β-Al₀.₅In₀.₂₅Ga₁.₂₅O₃/β-(Al₀.₂₅Ga₀.₇₅)₂O₃ heterostructure grown on β-Al₀.₇₅In₀.₅Ga₀.₇₅O₃(001) | an ML model of a dielectric-dependent hybrid + spin-orbit coupling (remark: this method failed a lab check) | electron barrier from the first layer into the second 0.13 eV
SrTiO3/SrZr0.25Ti0.75O3 on YScO3(001) | an ML model of a dielectric-dependent hybrid + spin-orbit coupling (remark: this method failed a lab check) | electron barrier from the first layer into the second -0.04 eV
K0.5Ag0.5NbO3/Sr0.5Pb0.5Hf0.75Sn0.25O3 on La0.5Y0.5ScO3(001) | an ML model of a dielectric-dependent hybrid + spin-orbit coupling (remark: this method failed a lab check) | electron barrier from the first layer into the second 1.93 eV
AgTaO3/PbTiO3 on KTaO3(001) | an ML model of a dielectric-dependent hybrid + spin-orbit coupling (remark: this method failed a lab check) | electron barrier from the first layer into the second -0.32 eV
LaSc₀.₇₅Y₀.₂₅O₃/lanthanum scandate heterostructure grown on La₀.₅Bi₀.₅Al₀.₂₅In₀.₇₅O₃(001) | an ML model of a dielectric-dependent hybrid + spin-orbit coupling (remark: this method failed a lab check) | electron barrier from the first layer into the second -0.18 eV
strontium stannate/KTa₀.₇₅Nb₀.₂₅O₃ heterostructure grown on K₀.₅Na₀.₅TaO₃(001) | an ML model of a dielectric-dependent hybrid + spin-orbit coupling (remark: this method failed a lab check) | electron barrier from the first layer into the second -0.64 eV
PbHfO3/KTaO3 on BaHf0.75Ti0.25O3(001) | an ML model of a dielectric-dependent hybrid + spin-orbit coupling (remark: this method failed a lab check) | electron barrier from the first layer into the second -0.47 eV
PbZr₀.₅Ti₀.₅O₃/barium stannate heterostructure grown on Ba₀.₅Sr₀.₅ZrO₃(001) | an ML model of a dielectric-dependent hybrid + spin-orbit coupling (remark: this method failed a lab check) | electron barrier from the first layer into the second -1.40 eV
K0.5Na0.5TaO3/PbSnO3 on SrTiO3(001) | an ML model of a dielectric-dependent hybrid + spin-orbit coupling (remark: this method failed a lab check) | electron barrier from the first layer into the second -0.06 eV
PbSnO3/La0.5Bi0.5ScO3 on Ba0.5Sr0.5TiO3(001) | an ML model of a dielectric-dependent hybrid + spin-orbit coupling (remark: this method failed a lab check) | electron barrier from the first layer into the second 0.95 eV
lanthanum gallate/YSc₀.₅Lu₀.₅O₃ heterostructure grown on SrTiO₃(001) | an ML model of a dielectric-dependent hybrid + spin-orbit coupling (remark: this method failed a lab check) | electron barrier from the first layer into the second 1.36 eV
β-In0.25Al1.75O3/β-Al0.25In0.25Ga1.5O3 on β-Al0.75Ga1.25O3(010) | an ML model of a dielectric-dependent hybrid + spin-orbit coupling (remark: this method failed a lab check) | electron barrier from the first layer into the second -1.26 eV
β-(In₀.₂₅Ga₀.₇₅)₂O₃/β-Ga₂O₃ heterostructure grown on β-Al₁.₂₅Ga₀.₇₅O₃(010) | an ML model of a dielectric-dependent hybrid + spin-orbit coupling (remark: this method failed a lab check) | electron barrier from the first layer into the second 0.61 eV
β-Al₁.₂₅In₀.₂₅Ga₀.₅O₃/β-Al₀.₇₅In₀.₅Ga₀.₇₅O₃ heterostructure grown on β-Al₀.₇₅In₀.₅Ga₀.₇₅O₃(2̄01) | an ML model of a dielectric-dependent hybrid + spin-orbit coupling (remark: this method failed a lab check) | electron barrier from the first layer into the second -0.42 eV
PbHf0.75Ti0.25O3/LaScO3 on PbZr0.5Sn0.5O3(001) | an ML model of a dielectric-dependent hybrid + spin-orbit coupling (remark: this method failed a lab check) | electron barrier from the first layer into the second 1.88 eV
La₀.₅Y₀.₅ScO₃/Ba₀.₅Ca₀.₅TiO₃ heterostructure grown on SrTiO₃(001) | an ML model of a dielectric-dependent hybrid + spin-orbit coupling (remark: this method failed a lab check) | electron barrier from the first layer into the second -2.89 eV
β-Al0.75In0.25GaO3/β-Al0.75In0.5Ga0.75O3 on β-Al0.5Ga1.5O3(−201) | an ML model of a dielectric-dependent hybrid + spin-orbit coupling (remark: this method failed a lab check) | electron barrier from the first layer into the second -0.35 eV
β-(Al₀.₂₅Ga₀.₇₅)₂O₃/β-Al₀.₇₅In₀.₂₅GaO₃ heterostructure grown on β-In₀.₂₅Ga₁.₇₅O₃(010) | an ML model of a dielectric-dependent hybrid + spin-orbit coupling (remark: this method failed a lab check) | electron barrier from the first layer into the second 0.08 eV
β-Ga₂O₃/β-Al₀.₅In₀.₅GaO₃ heterostructure grown on β-Al₀.₇₅Ga₁.₂₅O₃(2̄01) | an ML model of a dielectric-dependent hybrid + spin-orbit coupling (remark: this method failed a lab check) | electron barrier from the first layer into the second 0.03 eV
PbGeO3/LaScO3 on LaAlO3(001) | an ML model of a dielectric-dependent hybrid + spin-orbit coupling (remark: this method failed a lab check) | electron barrier from the first layer into the second 3.95 eV
BaHf₀.₇₅Ti₀.₂₅O₃/YSc₀.₇₅In₀.₂₅O₃ heterostructure grown on BiScO₃(001) | an ML model of a dielectric-dependent hybrid + spin-orbit coupling (remark: this method failed a lab check) | electron barrier from the first layer into the second 2.13 eV
β-(Al₀.₃₇₅Ga₀.₆₂₅)₂O₃/β-AlIn₀.₅Ga₀.₅O₃ heterostructure grown on β-Ga₂O₃(2̄01) | an ML model of a dielectric-dependent hybrid + spin-orbit coupling (remark: this method failed a lab check) | electron barrier from the first layer into the second -0.28 eV
AgNbO3/YScO3 on BaSn0.25Ti0.75O3(001) | an ML model of a dielectric-dependent hybrid + spin-orbit coupling (remark: this method failed a lab check) | electron barrier from the first layer into the second 3.45 eV
SrZrO3/Sr0.5Ca0.5ZrO3 on AgNbO3(001) | an ML model of a dielectric-dependent hybrid + spin-orbit coupling (remark: this method failed a lab check) | electron barrier from the first layer into the second 0.13 eV
β-(Al₀.₇₅In₀.₂₅)₂O₃/β-(Al₀.₆₂₅Ga₀.₃₇₅)₂O₃ heterostructure grown on β-AlIn₀.₅Ga₀.₅O₃(010) | an ML model of a dielectric-dependent hybrid + spin-orbit coupling (remark: this method failed a lab check) | electron barrier from the first layer into the second 0.42 eV
LaAl₀.₅Ga₀.₅O₃/AgTa₀.₅Nb₀.₅O₃ heterostructure grown on PbSnO₃(001) | an ML model of a dielectric-dependent hybrid + spin-orbit coupling (remark: this method failed a lab check) | electron barrier from the first layer into the second -1.98 eV
BaSn₀.₂₅Ti₀.₇₅O₃/barium zirconate heterostructure grown on LaAl₀.₂₅Y₀.₇₅O₃(001) | an ML model of a dielectric-dependent hybrid + spin-orbit coupling (remark: this method failed a lab check) | electron barrier from the first layer into the second 1.58 eV
PbSn₀.₅Ti₀.₅O₃/potassium niobate heterostructure grown on SrHfO₃(001) | an ML model of a dielectric-dependent hybrid + spin-orbit coupling (remark: this method failed a lab check) | electron barrier from the first layer into the second -0.85 eV
β-Al₀.₇₅In₀.₂₅GaO₃/β-(Al₀.₇₅In₀.₂₅)₂O₃ heterostructure grown on β-Al₀.₂₅In₀.₂₅Ga₁.₅O₃(010) | an ML model of a dielectric-dependent hybrid + spin-orbit coupling (remark: this method failed a lab check) | electron barrier from the first layer into the second 0.31 eV
lead hafnate/strontium stannate heterostructure grown on SrSnO₃(001) | an ML model of a dielectric-dependent hybrid + spin-orbit coupling (remark: this method failed a lab check) | electron barrier from the first layer into the second -0.58 eV
β-(In₀.₁₂₅Ga₀.₈₇₅)₂O₃/β-AlIn₀.₂₅Ga₀.₇₅O₃ heterostructure grown on β-Ga₂O₃(010) | an ML model of a dielectric-dependent hybrid + spin-orbit coupling (remark: this method failed a lab check) | electron barrier from the first layer into the second 0.86 eV
sodium niobate/SrSn₀.₅Ti₀.₅O₃ heterostructure grown on La₀.₅Y₀.₅Ga₀.₅Sc₀.₅O₃(001) | an ML model of a dielectric-dependent hybrid + spin-orbit coupling (remark: this method failed a lab check) | electron barrier from the first layer into the second 1.65 eV